# Surrogate-model predictions (not calculations)

ML-DFT-r2SCAN run on Sr6Y2Co3Si20Mo9 [No. 160] finished: Drude plasma frequency = 1.6 eV